compound & method & remark & estimated optical band gap Eg from the Tauc plot [eV] \\
\hline
amorphous Si0.68Zr0.2La0.12O0.93N0.673 & ML-r2SCAN with HSE06's shift & a learned potential made the glass; this method failed a lab check & 3.95 \\
amorphous Fe54As46 & ML-r2SCAN with HSE06's shift & a learned potential made the glass; this method failed a lab check & 2.27 \\
amorphous Fe27As10Si7Se56 & ML-r2SCAN with HSE06's shift & a learned potential made the glass; this method failed a lab check & 1.79 \\
amorphous 61HfO2–32SiO2–7ZrO2 (mol%) & ML-r2SCAN with HSE06's shift & a learned potential made the glass; this method failed a lab check & 5.66 \\